Wherever a method is named below, the value is a machine-learned estimate of what it would give, not a calculation or measurement. Some random noise has been added.

According to surrogate HSE06 hybrid DFT, the Eb for neutral pair from neutral constituents (positive = bound) for Mg on Si's site next to Sc on Si's site in zinc-blende SiGe (F-43m, an ordered alloy) equals 0.7 eV.
Entry for a nearest-neighbor As_Ge–Zn_i pair in zinc-blende SiGe (F-43m, ordered arrangement of the alloy atoms): surrogate HSE06 hybrid DFT complex binding energy (energy released on pairing) for neutral defects = 0.46 eV.
Surrogate r2SCAN meta-GGA dopant segregation energy (best interface site relative to the semiconductor interior, negative if the interface is preferred) for Be on a host lattice site at the interface between a-Zr0.9Y0.1O1.95 and Si(001) (remark: an idealized interface; a learned potential made the glass): about -0.90 eV.
With exchange and correlation described by surrogate r2SCAN+rVV10, the relaxed film-substrate work of separation for the Cu(001)/TiC(110) (rock salt structure) interface with 6.3 C atoms per square nanometre (remark: this method has passed no lab check, and failed one on pairs that react) is about 1.91 J m⁻².
The table lists the surrogate HSE06 hybrid DFT binding energy of the complex (positive if bound) for neutral pair from neutral constituents for the (Pt_Si–B_i) defect complex in Si-I as about 2.3 eV.
Surrogate r2SCAN meta-GGA | an interface between Ca and Si(110) containing the Cl_i defect (remark: an idealized interface) | segregation energy (energy change on moving the dopant from inside the semiconductor to its most stable interface site) | about -6.4 eV
For a Bi–Na defect pair (BiSi–NaGe) in zinc blende SiGe (F-43m, cubic, ordered alloy phase), the surrogate HSE06 hybrid DFT Eb for neutral pair from neutral constituents (> 0 is attractive) is about 2.7 eV.
The table lists the surrogate r2SCAN meta-GGA work of separation after relaxation for Bi(0001) in contact with MoO2(-101) (tugarinovite structure) across an interface containing F at an areal density of 4.4 nm^-2 (remark: not checked against measurements) as 0.1 J m⁻².
For a system consisting of a Ge-on-Hf substitution adjacent to a F interstitial defect (Ge_Hf–F_i) in ordered Hf0.5Zr0.5O2 (Pc, alloy in an ordered configuration), the surrogate HSE06 hybrid DFT binding energy (neutral defects, isolated defects minus complex) is 0.9 eV.
